# Approximate values from a learned model for known or invented materials (not calculations)

orthorhombic GaLaSr$_{2}$S$_{5}$ in Cmc2$_{1}$, #36 by ML-r²SCAN → formation energy -2.02 eV per atom
SmW6Se8 in R-3, #148 by ML-r²SCAN → formation energy -0.67 eV per atom